ML estimates for real and hypothetical materials.

compound	space group	theory	cell volume per atom [Å3/atom]
monoclinic Zr4TbP12	#12	ML-r²SCAN	18.5
hexagonal Zr2Al3PtSr3	#189	ML-r²SCAN	25.8
orthorhombic BeZnGeSiP4	#31	ML-HSE06	18.2
LiTi2I6	P-1	ML-r2SCAN+U+rVV10	34.1
orthorhombic PuCsSbO6	#74	ML-r²SCAN	17.1
orthorhombic GaBiSr2Te5	#36	ML-r2SCAN+rVV10	33.8
tetragonal Pd4RhNb5	#123	ML-r²SCAN	16.0
trigonal AlBaSiH	#156	ML-r²SCAN	20.9
V2Cr3Si3	Ibam	ML-GGA-PBEsol	11.8
Cr3GaFe18Rh12	P42/mmc	ML-r²SCAN	13.0
monoclinic Na21S2O24	#10	ML-r2SCAN+U	12.7
MgIn6SiP8	I-42m	ML-r²SCAN	24.5
monoclinic TiSSe4	#12	ML-r2SCAN+rVV10	23.1
hexagonal NiSc5Pu2B15	#191	ML-r²SCAN	10.3
Zn6Al2Sn	C2/m	ML-r²SCAN	17.0
orthorhombic AlIr3	#51	ML-r²SCAN	13.9
tetragonal Ge2VAu3Ga4	#115	ML-r²SCAN	18.3
rhombohedral FrICl2	#166	ML-r2SCAN+rVV10	37.6
monoclinic V8Al3Ti7C17	#12	ML-r²SCAN	9.64
LiNiSbO4	C222	ML-r2SCAN+U+rVV10	10.8
monoclinic Al4La3Si4	#10	ML-r2SCAN+rVV10	22.0
trigonal Lu2Zn3N4	#164	ML-r²SCAN	12.2
tetragonal C24H28FeN8S4Sm	#82	ML-r2SCAN+rVV10	10.8
orthorhombic InScY3	#63	ML-r²SCAN	28.8